Estimated by a model fitted to DFT

According to estimated HSE06, the C_O–Se_O center in bixbyite Sc2O3 (remark: shallow levels aren't counted) has a transition level (2-/0) above Ev of 3.86 eV.
According to ML-predicted HSE06, the Ge_Si–In_Si center in sinoite (Si2N2O) (remark: shallow levels aren't counted) has an acceptor level (-/0) above Ev of 0.98 eV.
At the estimated HSE06 level, the Ga_Zr–In_Zr center in monoclinic ZrO2 (P21/c, #14) (remark: shallow levels aren't counted) shows a donor level (0/+) above Ev of 0.42 eV.
At the estimated HSE06 level, the Sc_C–Li_i center in 4H-SiC (P63mc, #186) (remark: shallow levels aren't counted) shows a triple donor level (2+/3+) above Ev of 0.07 eV.
According to surrogate HSE06, the Ga_In–P_In center in zinc blende InP (F-43m, #216) (remark: shallow levels aren't counted) has a donor level (0/+) above Ev of 1.04 eV.
At the ML-estimated HSE06 level, a N vacancy neighboring the vanadium interstitial in wurtzite AlN (remark: shallow levels aren't counted) shows a double acceptor level (2-/-) above Ev of 5.19 eV.
According to estimated HSE06, the As_Si–Cu_Si center in alpha-quartz SiO2 (P3221, #154) (remark: shallow levels aren't counted) has a double acceptor level (2-/-) above Ev of 4.39 eV.
According to ML-predicted HSE06, Sc on Hf's site next to interstitial Fe in HfO2 (Pca21) (remark: shallow levels aren't counted) has an acceptor level (-/0) above Ev of 3.89 eV.
At the estimated HSE06 level, Y on Be's site next to interstitial H in wurtzite BeO (P63mc) (remark: shallow levels aren't counted) shows a transition level (0/2+) above Ev of 4.48 eV.
According to ML-predicted HSE06, interstitial Be next to interstitial Cu in zinc-blende ZnS (F-43m) (remark: shallow levels aren't counted) has a transition level (-/+) above Ev of 3.13 eV.
At the ML-predicted HSE06 level, Ti on Mg's site next to interstitial Cr in MgO (Fm-3m) (remark: shallow levels aren't counted) shows a transition level (3+/4+) above Ev of 2.15 eV.
At the ML-predicted HSE06 level, the Ga_Si–Sr_Si center in Si-I (remark: shallow levels aren't counted) shows an acceptor level (-/0) above Ev of 0.73 eV.
According to surrogate HSE06, the Li_Al–Ta_Al center in θ-Al2O3 (remark: shallow levels aren't counted) has a double donor level (+/2+) above Ev of 0.2 eV.
According to ML-estimated HSE06, F on S's site next to Mg on W's site in 2H-WS2 (P63/mmc) (remark: shallow levels aren't counted) has an acceptor level (-/0) above Ev of 0.2 eV.
According to ML-estimated HSE06, the N_O–Mn_i center in A-La2O3 (remark: shallow levels aren't counted) has a double acceptor level (2-/-) above Ev of 4.58 eV.
At the surrogate HSE06 level, Sb on Sn's site next to interstitial vanadium (V, which isn't a vacancy) in rutile SnO2 (P42/mnm) (remark: shallow levels aren't counted) shows a double donor level (+/2+) above Ev of 2.32 eV.
According to ML-HSE06, the Fe_Ga–Sb_Ga center in beta-Ga2O3 (C2/m, #12) (remark: shallow levels aren't counted) has a double donor level (+/2+) above Ev of 3.01 eV.
At the ML-HSE06 level, the P_Zn–Li_i center in InGaZnO4 (P2/m, #10) (ordered mixed crystal) (remark: shallow levels aren't counted) shows a triple donor level (2+/3+) above Ev of 1.89 eV.
At the surrogate HSE06 level, the Nb_W–Ti_W center in 2H-WSe2 (remark: shallow levels aren't counted) shows a double acceptor level (2-/-) above Ev of 0.64 eV.
At the surrogate HSE06 level, the Sr_Al–C_i center in zinc blende AlAs (F-43m, #216) (remark: shallow levels aren't counted) shows a donor level (0/+) above Ev of 0.66 eV.
At the ML-estimated HSE06 level, the B_N–Fe_i center in h-BN (remark: shallow levels aren't counted) shows an acceptor level (-/0) above Ev of 4.3 eV.
According to surrogate HSE06, interstitial Cu next to interstitial Fe in zinc-blende GaSb (F-43m) (remark: shallow levels aren't counted) has a double donor level (+/2+) above Ev of 0.04 eV.
At the ML-estimated HSE06 level, the Co_i–Cu_i center in rutile TiO2 (P42/mnm, #136) (remark: shallow levels aren't counted) shows a transition level (4+/5+) above Ev of 0.87 eV.
At the surrogate HSE06 level, Cl on C's site next to N on C's site in C (Fd-3m) (remark: shallow levels aren't counted) shows an acceptor level (-/0) above Ev of 4.46 eV.